Estimates for ideal, clean interfaces

Pt3Sn(111) on top of rutile-structured GeO2(101) by surrogate r2SCAN+rVV10 (remark: this method failed a lab check: a work of adhesion's change between two substrates) -> ideal work of separation 1.4 J m-2
tetragonal Si3Ge(110) [diamond structure (100)]/monoclinic HfSe3(001) junction by surrogate r2SCAN+rVV10 -> ideal work of separation 0.4 J m-2
tetragonal TiAl(101)/ε-Cu15Si4(110) junction by surrogate r2SCAN+rVV10 -> ideal work of separation 3.3 J m-2
trigonal Cs2PtC2(10-10)/orthorhombic AlGaN2(100) [wurtzite (11-20)] junction by surrogate r2SCAN+rVV10 -> ideal work of separation 0.6 J m-2
tetragonal Mn3Ga(001)/body-centered tetragonal In(001) junction by surrogate r2SCAN+rVV10 -> ideal work of separation 2.2 J m-2
tetragonal NbP(001)/β′-NbRu(111) junction by surrogate r2SCAN+rVV10 -> ideal work of separation 4.5 J m-2
CsCl-type TbZn(110)/fcc Pb(100) junction by surrogate r2SCAN+rVV10 -> ideal work of separation 1.6 J m-2
P6/mmm YB2(10-10) on P6/mmm LaGa2(0001) by surrogate r2SCAN+rVV10 -> ideal work of separation 3.9 J m-2